Estimates from a network trained on simulations for materials that may not exist (not calculations).

- tetragonal CuGaTe₂(110) with a cubic AgBr(100) overlayer: ML-r2SCAN+rVV10 (remark: this method failed a lab check) work of separation (WoS) 0.50 J m-2
- P63/mcm Mn5Ge3(10-10) on P-3m1 SnS2(0001): ML-r2SCAN+rVV10 (remark: this method failed a lab check) work of separation (WoS) 1.29 J m-2
- orthorhombic ThSe₂(100) with a cubic HfRu(110) overlayer: ML-r2SCAN+rVV10 (remark: this method failed a lab check) work of separation (WoS) 2.03 J m-2
- monoclinic Ta₂Se₃(10-1) with a matlockite-type BaHBr(101) overlayer: ML-r2SCAN+rVV10 (remark: this method failed a lab check) work of separation (WoS) 0.43 J m-2